Approximate values: calculated results with some random noise added.

The approximate HSE06 hybrid DFT value of the maximum E_saddle among steps that move the dopant for diffusion of O-site F via O vacancies in monoclinic ZrO2 (3+ charge state) (remark: The guest and the vacancy have formal charges of one sign, so they may repel, and be kept together only by the definition) is 0.83 eV.
The approximate r2SCAN meta-GGA number for the maximum E_saddle among steps that move the dopant of diffusion of N-site C via N vacancies in rock-salt ZrN is about 5.3 eV.
For a system consisting of diffusion of O-site Cl via O vacancies in rock-salt MgO (3+ charge state), the approximate HSE06 hybrid DFT maximum E_saddle among steps that move the dopant is 2.15 eV.
This section concerns W migration by the vacancy mechanism in Nb (Im-3m, bcc, on Nb's site, paired with a vacancy of Nb), whose maximum E_saddle among steps that move the dopant in approximate r2SCAN meta-GGA is about 1.05 eV.
Approximate r2SCAN meta-GGA | diffusion of Mg-site In via Mg vacancies in rock-salt MgO (1- charge state) | maximum E_saddle among steps that move the dopant | about 1.31 eV
With exchange and correlation described by approximate HSE06 hybrid DFT, the maximum E_saddle among steps that move the dopant for F migration by the vacancy mechanism in ZnO (P63mc, wurtzite, on O's site, paired with a vacancy of O, charge +3) (remark: The guest and the vacancy have formal charges of one sign, so they may repel, and be kept together only by the definition; The lowest form's or the saddle's largest moves, in the smaller cell and then in HSE06, add up to over 0.8 Å, so HSE06's value is less sure) is 0.42 eV.
Note that the approximate r2SCAN meta-GGA maximum E_saddle among steps that move the dopant for diffusion of Mg-site Na via Mg vacancies in rock-salt MgO (3- charge state) (remark: The guest and the vacancy have formal charges of one sign, so they may repel, and be kept together only by the definition) is 2.53 eV.
The entry for diffusion of Ag-site Pd via Ag vacancies in fcc Ag records the approximate r2SCAN meta-GGA maximum E_saddle among steps that move the dopant as about 1.58 eV.
In the approximate r2SCAN meta-GGA description of diffusion of In-site Ti via In vacancies in zinc-blende InP (2- charge state), the maximum E_saddle among steps that move the dopant is 1.56 eV.
The approximate r2SCAN meta-GGA number for the maximum E_saddle among steps that move the dopant of diffusion of S-site Se via S vacancies in zinc-blende ZnS (neutral charge state) (remark: The r2SCAN search in 64 sites also met a path whose top is at only about 2.9 eV; The lowest form's or the saddle's largest moves, in the smaller cell and then in HSE06, add up to over 0.8 Å, so HSE06's value is less sure) is about 2.80 eV.
The approximate r2SCAN meta-GGA result for the maximum E_saddle among steps that move the dopant of diffusion of As-site Sb via As vacancies in ordered zinc-blende In0.5Ga0.5As (1+ charge state) is about 2.53 eV.
Approximate r2SCAN meta-GGA maximum E_saddle among steps that move the dopant for diffusion of Be-site Cd via Be vacancies in wurtzite BeO (2- charge state): about 0.1 eV.
According to approximate r2SCAN meta-GGA, the maximum E_saddle among steps that move the dopant for diffusion of Si-site P via Si vacancies in 3C-SiC (neutral charge state, unpaired electrons: 1) equals 4.42 eV.
Next is diffusion of Cd-site Cu via Cd vacancies in zinc-blende CdTe (3- charge state) (remark: The guest and the vacancy have formal charges of one sign, so they may repel, and be kept together only by the definition), where approximate r2SCAN meta-GGA puts the maximum E_saddle among steps that move the dopant at 0.92 eV.
Property: maximum E_saddle among steps that move the dopant; system: diffusion of O-site N via O vacancies in garnet Y3Al5O12 (1+ charge state); approximate r2SCAN meta-GGA value: about 0.66 eV.
